Rough figures, taken from calculations and perturbed at random.

With approximate HSE06, the metastable E_c − ε(2-/3-) for the complex formed by an oxygen vacancy and aluminum replacing hafnium in ferroelectric orthorhombic HfO2 is about 0.75 eV.
Applied to F on O's site next to Ge on Ga's site in beta-Ga2O3 (C2/m), approximate HSE06 gives the metastable E_c − ε(2+/+) as 0.72 eV.
Modelling the complex formed by carbon replacing silicon and carbon replacing nitrogen in beta-Si3N4 (P6_3/m) with approximate HSE06, one finds that the metastable E_c − ε(-/2-) is about 1.18 eV.
For Al on Hf's site next to La on Hf's site in monoclinic HfO2 (P21/c), we find the approximate HSE06 metastable E_c − ε(-/2-) to be 4.70 eV.
The metastable E_c − ε(5+/4+) obtained with approximate HSE06 for the complex formed by an oxygen vacancy and nitrogen replacing oxygen in ordered Hf0.5Zr0.5O2 (Pc, chemically ordered alloy) (remark: N_O–v_O(+5) may not be converged; a level of N_O–v_O may be missing) is about 4.14 eV.
The approximate HSE06 number for the metastable E_c − ε(0/-) of the complex formed by lithium replacing gallium and carbon replacing oxygen in beta-Ga2O3 (remark: C_O–Li_Ga(0) has rearranged away from the named sites; C_O–Li_Ga(-1) has rearranged away from the named sites) is 0.32 eV.
The approximate HSE06 number for the metastable E_c − ε(0/-) of the complex formed by strontium replacing hafnium and sulfur replacing oxygen in m-HfO2 is about 2.7 eV.
With exchange and correlation described by approximate HSE06, the metastable E_c − ε(4-/5-) for the complex formed by a zirconium vacancy and germanium replacing zirconium in monoclinic ZrO2 (remark: Ge_Zr–v_Zr(-4) may not be converged) is about 0.7 eV.
Our approximate HSE06 estimate of the metastable E_c − ε(2-/3-) for the complex formed by carbon replacing oxygen and carbon replacing oxygen in α-Al2O3 (R-3c) (remark: a level of C_O–C_O may be missing) is about 1.6 eV.
Question: For C on As's site next to O on As's site in zinc-blende AlAs (F-43m), what is the metastable E_c − ε(0/-) in approximate HSE06? Answer: about 0.0 eV.
When the complex formed by an oxygen vacancy and tin replacing indium in Ga1 In1 O4 Zn1 (P2/m, chemically ordered alloy) is treated with approximate HSE06, the metastable E_c − ε(2+/+) is 1.0 eV.
For the metastable E_c − ε(3+/2+) for the complex formed by sulfur replacing oxygen and sulfur replacing oxygen in β-Ga2O3, the approximate HSE06 value is about 3.7 eV.
For the complex formed by phosphorus replacing silicon and nitrogen replacing carbon in 4H-SiC, the metastable E_c − ε(2+/+) expected from approximate HSE06 is about 1.30 eV.
We report the approximate HSE06 metastable E_c − ε(3+/2+) for the complex formed by nitrogen replacing oxygen and fluorine replacing oxygen in zircon-type ZrSiO4 as 5.91 eV.
Using approximate HSE06, we find that the metastable E_c − ε(4+/3+) for the complex formed by sulfur replacing oxygen and sulfur replacing oxygen in monoclinic Ga2O3 (remark: S_O–S_O(+4) may not be converged; the host may rearrange around S_O–S_O(+4)) is 3.44 eV.
